# Output of a DFT surrogate for possibly hypothetical materials (not first-principles results)

Calculations on triclinic Mo4O16Sc5 in No. 1 with ML-r²SCAN+U yield an electron effective mass of 8 m_e. Calculations on cubic Au12B4Y in No. 204 with ML-r2SCAN yield a formation energy of 0.0 eV/atom. With ML-r²SCAN+rVV10, we obtain for Ru (0001) on a Li2CO3 (001) substrate (remark: this method failed a lab check) a work of separation of 0.5 J/m². Calculations on the tetragonal AgCdIn2Se4(101) surface in No. 82 with ML-r²SCAN+rVV10 yield a surface energy of 0.4 J/m2. Calculations on the tetragonal BeSe2Zn(110) surface in No. 122 (from the bulk band edges) with ML-HSE06 yield an ionization potential of 6.3 eV. Calculations on the monoclinic Co2InPWZr(10-1) surface in No. 8 with ML-RPBE yield an adsorption energy of C by RPBE of 1.7 eV. Calculations on monoclinic Ag2MnP2S6 in No. 15 with ML-HSE06 yield a predicted band gap of 3.1 eV. Calculations on the point defect Cl_{S} in orthorhombic Ba2Pb3S9Te3 in No. 20 with ML-HSE06 (remark: further charges may be stable) yield a transition level above valence band (+1/0) of 0.9 eV. With an ML model of a dielectric-dependent hybrid + spin-orbit coupling, we obtain for BaTi0.5Ge0.5O3/KTaO3 on Ba0.5Sr0.5TiO3(001) (remark: this method failed a lab check) an electron barrier from the first layer into the second of -0.8 eV. Calculations on the KTaxNb1−xO3 (x = 0.5)–LaAlxLu1−xO3 (x = 0.75) heterointerface grown on PrScO3(001) with an ML model of a dielectric-dependent hybrid + spin-orbit coupling (remark: this method failed a lab check) yield a hole barrier from the first layer into the second of -0.1 eV. Calculations on amorphous Al55Ti27Si13Sr5 oxide with ML-r2SCAN (remark: a learned potential made the glass) yield a formation energy of -3.1 eV/atom. With ML-r²SCAN+rVV10, we obtain for monolayer ZrNCl on Cd(10-10) a unrelaxed work of separation of 0.3 J/m².